Machine-learning estimates for materials that may not exist (not first-principles results):

ML-r²SCAN run on cubic Al3Zn2Cu14Pd5 (space group #212) finished: stiffness coefficient c12 = 128 GPa
ML-r²SCAN run on monoclinic CaMg3GeN4 (space group #8) finished: stiffness coefficient c12 = 68 GPa
ML-r²SCAN run on LuB (space group R-3m) finished: stiffness coefficient c12 = 48 GPa
ML-r²SCAN run on tetragonal Ni4P (space group #88) finished: stiffness coefficient c12 = 184 GPa